Estimates, from a fitted model

Columns: ML-estimated highest phonon frequency [THz]; ML-estimated indentation hardness [HV]; ML-estimated formation enthalpy [eV/atom]; ML-estimated modulus of compression [GPa]; ML-estimated mean atomic volume [Å³]
lanthanum orthoantimonate: 22.6 564 -2.67 110 14.29
SrBa2TeO6: 22.3 552 -2.66 110 15.84
HfTe2F12: 20.2 200 -2.71 20 15.34
MnPS1.2Se1.8: 17.0 210 -0.57 33 22.5
Te8O: 10.1 110 -0.15 21 31.0
FeCs2F6: 18.3 180 -2.69 16 19.69
CuNaN2: 41.9 240 0.12 38 13.92
GaGeSe3: 10.3 250 -0.54 40 24.2